Machine-learning estimates, not calculations

orthorhombic K2SO4(100) covered by face-centered cubic Al(111) / ML-estimated r2SCAN+rVV10 (remark: this method failed a lab check: work of separation) / ideal work of separation 0.29 J/m^2
Fm-3m LaH2(110) on Im-3m Nb(111) / ML-estimated r2SCAN+rVV10 / ideal work of separation 2.14 J/m^2
tetragonal PbF4(001) covered by trigonal Ag2F(01-11) / ML-estimated r2SCAN+rVV10 (remark: this method failed a lab check: work of separation) / ideal work of separation 1.1 J/m^2
hexagonal WS2(0001) covered by orthorhombic BiTaO4(010) / ML-estimated r2SCAN+rVV10 / ideal work of separation 0.27 J/m^2
rhombohedral LaAlO3(10-14) covered by NaCl-type HgPo(110) / ML-estimated r2SCAN+rVV10 (remark: this method failed a lab check: work of separation) / ideal work of separation 0.67 J/m^2
α-Co2Si(101) covered by hexagonal NbAu2(10-11) / ML-estimated r2SCAN+rVV10 / ideal work of separation 3.74 J/m^2
rhombohedral Y6WO12(11-20) covered by tetragonal LaCuOSe(101) / ML-estimated r2SCAN+rVV10 / ideal work of separation 1.03 J/m^2
rhombohedral KSmS2(10-14) covered by tetragonal Cr5B3(112) / ML-estimated r2SCAN+rVV10 (remark: this method failed a lab check: work of separation) / ideal work of separation 1.72 J/m^2
kesterite-type Cu2ZnSnS4(001) covered by cubic ScB12(100) / ML-estimated r2SCAN+rVV10 (remark: this method failed a lab check: work of separation) / ideal work of separation 1.82 J/m^2
orthorhombic Ba2ZnSb2(010) covered by hexagonal Pt2Ge(10-10) / ML-estimated r2SCAN+rVV10 (remark: this method failed a lab check: work of separation) / ideal work of separation 1.7 J/m^2
orthorhombic SrCaSn(100) covered by orthorhombic Cs2P3(001) / ML-estimated r2SCAN+rVV10 / ideal work of separation 0.5 J/m^2
tetragonal K2PdCl4(001) covered by tetragonal NbAs(001) / ML-estimated r2SCAN+rVV10 (remark: this method failed a lab check: work of separation) / ideal work of separation 1.9 J/m^2
cubic ThO2(110) covered by trigonal Si3N4(10-10) / ML-estimated r2SCAN+rVV10 / ideal work of separation 2.24 J/m^2
Pm-3m Pd3Sn(100) on I41md NbAs(001) / ML-estimated r2SCAN+rVV10 / ideal work of separation 4.38 J/m^2
hexagonal Tc(10-10) covered by hexagonal Zr(10-11) / ML-estimated r2SCAN+rVV10 / ideal work of separation 4.8 J/m^2
B2 YbIn(110) covered by rhombohedral Sb(0001) / ML-estimated r2SCAN+rVV10 / ideal work of separation 0.97 J/m^2
cubic MgAu(110) covered by hexagonal Nb2GaC(10-10) / ML-estimated r2SCAN+rVV10 / ideal work of separation 1.88 J/m^2
I41/amd YSi2(103) on Im-3m Ta(111) / ML-estimated r2SCAN+rVV10 / ideal work of separation 3.87 J/m^2
cubic Ir3Ge7(110) covered by face-centered cubic Pt(111) / ML-estimated r2SCAN+rVV10 / ideal work of separation 3.48 J/m^2
F-43m GaAs(111)B on I222 Ag2BaSnS4(010) / ML-estimated r2SCAN+rVV10 / ideal work of separation 0.62 J/m^2
P4/mbm Mo3B2(100) on P43212 Y2Ge2O7(001) / ML-estimated r2SCAN+rVV10 (remark: this method failed a lab check: work of separation) / ideal work of separation 1.62 J/m^2
P63mc AlN(10-10) on P-31m BaSb2O6(10-11) / ML-estimated r2SCAN+rVV10 / ideal work of separation 2.3 J/m^2
P-62m TaN(11-20) on C2/c SrGa4O7(100) / ML-estimated r2SCAN+rVV10 (remark: this method failed a lab check: work of separation) / ideal work of separation 1.85 J/m^2
orthorhombic ScSi(001) covered by cubic LaNi2(111) / ML-estimated r2SCAN+rVV10 / ideal work of separation 2.05 J/m^2